{"compound": "InAsSe", "space_group": "Pnma", "system": "(101) surface", "method": "ML-r²SCAN", "VBM depth below vacuum [eV]": 5.27}
{"compound": "Co2Si (001) (Pnma) contact on CdAs2 (100) (I4122)", "method": "ML-r²SCAN+rVV10 with HSE06 band edges", "remark": "this method failed a lab check", "n-type Schottky barrier height [eV]": 0.13}
{"compound": "I41/a SrMoO4(001) on P42/mnm TiO2(100)", "method": "ML-r²SCAN+rVV10", "remark": "this method failed a lab check", "separation work [J m⁻²]": 0.77}
{"compound": "KLiC12", "space_group": "P3m1", "method": "ML-r²SCAN", "shear elastic modulus [GPa]": 89}
{"compound": "a-SiO2 with a LaRh overlayer", "method": "ML-r²SCAN", "remark": "a learned potential made the glass; this method failed a lab check", "EWF [eV]": 3.09}
{"compound": "CrAl6Ca4O16", "space_group": "I-4", "method": "ML-r²SCAN", "total (electronic + ionic) dielectric constant": 7.6}
{"compound": "InLaO2Te", "space_group": "I4mm", "method": "ML-r²SCAN", "hole mass [m_e]": 0.61}
{"compound": "YGa2 contact on GaN (10-10)", "method": "ML-r²SCAN with HSE06 band edges", "remark": "this method failed a lab check", "n-type Schottky barrier height [eV]": 0.89}
{"compound": "crystalline In3Ru on amorphous Al2O3", "method": "ML-r²SCAN", "remark": "a learned potential made the glass", "unrelaxed W_ad [J m⁻²]": 0.54}
{"compound": "amorphous GeTeSe (atomic ratio Ge:Te:Se = 53:20:27)", "method": "ML-r²SCAN+rVV10", "remark": "a learned potential made the glass", "density ρ [g/cc]": 5.13}
{"compound": "amorphous Ba–Ta–Ti–O (23.3 at.% Ba, 9.5 at.% Ta, 6.7 at.% Ti and 60.5 at.% O)", "method": "ML-r²SCAN+rVV10", "remark": "a learned potential made the glass", "E_form [eV per atom]": -3.26}
{"compound": "Mo2Bi2Ni3", "space_group": "C2/m", "method": "ML-r²SCAN", "shear elastic modulus [GPa]": 30.8}